In place of calculations or measurements, all entries below give a machine-learned model's estimate of what the named method would yield. Some random noise has been added.

The total binding energy for a vacancy whose nearest neighbours include one Sn and three Be in diamond cubic Si (remark: all defects neutral), according to ML-estimated DFT-HSE06, is 4.9 eV.
For the ruthenium-vacancy pair (Ru_i–Va_Ge) in α-Ge, the Eb (energy released on pairing) for neutral defects at the ML-estimated DFT-HSE06 level of theory is 3.2 eV.
ML-estimated DFT-HSE06 pair binding energy (neutral defects, positive if bound) for an Au_Ge-Cu_i pair in zinc-blende SiGe (F-43m, ordered alloy structure): 1.4 eV.
With the ML-estimated DFT-HSE06 functional, the binding energy (positive if they attract) (between neutral defects) for a defect pair of a palladium interstitial and a fluorine interstitial in Ge works out to about 0.80 eV.
We consider the niobium-copper pair (Nb_Ge–Cu_i) in diamond-cubic germanium, for which the ML-estimated DFT-HSE06 binding energy (positive if they attract) (between neutral defects) is 1.90 eV.
In the ML-estimated DFT-HSE06 description of the vacancy-dopant cluster Ge4V in diamond cubic Si (Fd-3m) after capturing the S_i defect, the neutral-interstitial binding energy is about 4.7 eV.
